Machine-learning estimates, not calculations

rhombohedral perovskite LaAlO3, Ag–Mg complex (Ag_{Al}–Mg_{Al})
functional: ML-estimated HSE
complex binding energy (positive = bound) for neutral pair from neutral constituents: 0.5 eV

diamond cubic Si [Fd-3m], Ag–S complex (Ag_{Si}–S_{Si})
functional: ML-predicted HSE
remark: shallow levels aren't counted
(+1/0) thermodynamic transition level above the valence band edge: 0.41 eV

h-BN, Cr–K complex (Cr_{i}–K_{i})
functional: estimated HSE
complex binding energy (positive = bound) for (Cr_{i}-K_{i})•• formed from Cr_{i}• + K_{i}•: -0.62 eV

A-La2O3, C–C complex (C_{O}–C_{O})
functional: surrogate HSE
complex binding energy (positive = bound) for (C_{O}-C_{O})× formed from C_{O}× + C_{O}×: 3.75 eV

2H-WS2, Mo–Na complex (Mo_{W}–Na_{W})
functional: ML-predicted HSE
complex binding energy (positive = bound) for neutral pair from neutral constituents: 0.09 eV

cubic diamond (C), Ga–F complex (Ga_{C}–F_{i})
functional: ML-HSE
complex binding energy (positive = bound) for neutral pair from neutral constituents: 2.63 eV

zinc-blende GaAs [F-43m], P on As's site next to a vacancy of Ga
functional: estimated HSE
complex binding energy (positive = bound) for (P_{As}-V_{Ga})′′ formed from P_{As}× + V_{Ga}′′: 0.26 eV

CuAu-I ordered InGaAs2 [P-4m2], complex formed by the H interstitial and the vanadium interstitial, an ordered alloy
functional: ML-HSE
complex binding energy (positive = bound) for neutral pair from neutral constituents: 0.38 eV